Machine-learning estimates, not calculations

According to ML-estimated HSE06, a defect pair of a Sb substitutional on Si and vanadium at an interstitial site in zinc-blende Si0.5Ge0.5 (modeled as an ordered alloy) has a binding energy (positive if they attract) (between neutral defects) of 0.37 eV. At the surrogate HSE06 level, the nearest-neighbour configuration of the W-on-Ti substitution and P substituting for O in rutile TiO2 (P42/mnm) shows a binding energy (positive if they attract) (P_O(-1) + W_Ti(0) → P_O–W_Ti(-1)) of 0.41 eV. According to surrogate HSE06, an extra O atom between lattice sites and B on the Si sublattice on neighbouring sites in α-quartz SiO2 (P3221) has a binding energy of the complex formed via B_Si(0) + O_i(+1) → B_Si–O_i(+1) of 2.11 eV. At the ML-predicted HSE06 level, the O interstitial in the first coordination shell of a vacant Hf site in m-HfO2 shows a stabilization energy of the pair in v_Hf(0) + O_i(+1) → v_Hf–O_i(+1) of 2.09 eV. According to surrogate HSE06, the Be_i-H_i complex in wurtzite GaN has a binding energy at E_F = mid-gap of -0.4 eV. At the estimated HSE06 level, the As_Zn-Be_Zn complex in crystalline InGaZnO4, with Ga and Zn ordered in rows shows a fixed-charge binding energy (q = +2) of 0.2 eV. At the ML-predicted HSE06 level, the N_O-K_i pair in quartz-type GeO2 shows a E_B (neutral) of 3.13 eV. At the ML-HSE06 level, the 1NN complex of As substituting for In with the In_P substitutional defect in zinc-blende InP shows a Fermi-level-dependent binding energy at the valence band's top of 0.54 eV.